# ML estimates for real and hypothetical materials

scandium in copper at 550 K | ML-r2SCAN | ΔG_seg (bulk → GB): -0.8 eV
BeGaBO4 [Pnn2], (100) surface | ML-r2SCAN | surface energy γ: 1.2 J m⁻²
Ca8Fe2Si11Ge [C2/m] | ML-r2SCAN | electrical resistivity at 300 K: 125 micro-ohm cm
amorphous SiO2/HfO2 stack with an oxide layer whose cations are 50% magnesium and 50% yttrium at a combined areal density of 10.9×10¹⁴ cm⁻² | ML-r2SCAN (remark: a learned potential made the glass; this method failed a lab check; the HfO2 is largely crystalline) | ΔVT: -0.37 V
orthorhombic Ca4CoSbO8 [Cmmm] | ML-HSE06 | high-frequency dielectric constant ε∞: 3.9
monolayer PtS2 on TaN(100) | ML-r2SCAN+rVV10 | work per unit area to rigidly separate the interface: 2.9 J m⁻²
Rh3Mn in contact with Al2O3 | ML-r2SCAN (remark: a learned potential made the glass; this method failed a lab check) | effective work function: 4.7 eV
monoclinic Cs3FeAt3Br2F [Pc] | ML-r2SCAN+U | estimated band gap: 1.5 eV
Yb3Si5/InGaP2(110) interface | ML-r2SCAN | interfacial energy: -0.1 J m⁻²
trigonal Ta4ON [P-3m1] | ML-r2SCAN | heat of formation: -1.1 eV atom⁻¹
cubic Co7InC2 [Fm-3m], neutral C-site vacancy (V_C), C-rich | ML-r2SCAN | formation energy E_f: 0.1 eV
PdWO4 [Pc] | ML-r2SCAN | estimated band gap: 0.5 eV
C0.32Si0.31H0.26N0.11 glass (1.934 g/cm3) | ML-r2SCAN (remark: a learned potential made the glass) | static relative permittivity εr: 6.6
monoclinic CaCoAs2O7 [P21/c] | ML-r2SCAN+U | hole mass: 22 m₀
KCuMgS2 [P2/c], at 300 K | ML-r2SCAN+rVV10 | monoisotopic lattice thermal conductivity: 1.5 W/(m·K)
LiSr3Mn3Ti7N14 [P1] | ML-r2SCAN | heat of formation: -1.4 eV atom⁻¹